Predictions of a model fitted to DFT for materials that may not exist (not calculations):

ML-r²SCAN gives TiS on BAs(001) an interfacial energy of 0.85 J m-2.
ML-r²SCAN gives orthorhombic VFeP [No. 62] an average linear thermal expansion coefficient at 300 K of 8.0 10⁻⁶/K.
an ML model of the study of adsorption in HSE06 (starting from r²SCAN's structures) predicts that a (001)-oriented tetragonal AgIn2PS2 surface [No. 119] has a CO adsorption energy (HSE06) of -0.17 eV.
ML-HSE06 gives rhombohedral Sn7SiO16 [No. 148] an estimated bandgap of 3.04 eV.
ML-HSE06 gives rhombohedral BaNbSn2Pd2S6 [No. 166] an estimated bandgap of 0.00 eV.
ML-r²SCAN predicts that cubic CsNiPO4·6H2O [No. 216] has an estimated bandgap of 3.89 eV.
ML-HSE06 + spin-orbit coupling gives the Ga0.5625In0.4375P–In0.25Al0.1875Ga0.5625As0.6875Sb0.3125 heterointerface, strained to InAs (001) (remark: this method failed a lab check) a VBO (In0.4375Ga0.5625P relative to In0.25Al0.1875Ga0.5625As0.6875Sb0.3125) of -0.31 eV.
ML-r²SCAN+rVV10 with HSE06 band edges predicts that P42/nmc ZrO2(001) on P4/nmm PrOCl(001) (remark: 4f levels left out) has a VBO (ZrO2 relative to PrOCl) of -0.81 eV.
ML-r²SCAN predicts that Ba8Al4Cl7F21 [C2/c] (temperature: 300) has an isotopically pure average lattice thermal conductivity at 300 K (r2SCAN, BTE) of 0.77 W/(m K).
ML-r²SCAN+U predicts that the (10-10) surface of KScPuCl6 [P-31c] has a γ_surf of 0.18 J m-2.
ML-r²SCAN predicts that triclinic MnPt8Cr3O32 [No. 1] has a formation energy per atom of -0.81 eV per atom.
ML-HSE06 + spin-orbit coupling predicts that In0.25Ga0.75As0.75Sb0.25/In0.5Ga0.5P0.5Sb0.5 on GaSb(001) (remark: this method failed a lab check) has a VBO (In0.25Ga0.75As0.75Sb0.25 relative to In0.5Ga0.5P0.5Sb0.5) of 0.13 eV.
ML-HSE06 + spin-orbit coupling gives the In0.3125Al0.3125Ga0.375P–In0.125Ga0.875As0.6875P0.3125 heterointerface, strained to GaAs (001) (remark: this method failed a lab check) a VBO (In0.3125Al0.3125Ga0.375P relative to In0.125Ga0.875As0.6875P0.3125) of -0.48 eV.
ML-r²SCAN gives the (01-12) surface of Sc2S3 [R-3c] an IP of 6.14 eV.
ML-r²SCAN+rVV10 with HSE06 band edges predicts that dicalcium germanide (001) covered by tantalum(100) (remark: this method failed a lab check) has a Schottky barrier Φ_n of 0.46 eV.
ML-HSE06 with spin-orbit coupling where it matters, over all directions gives rhombohedral lanthanum tungsten nitride [No. 161] an electron band mass of 0.71 mₑ.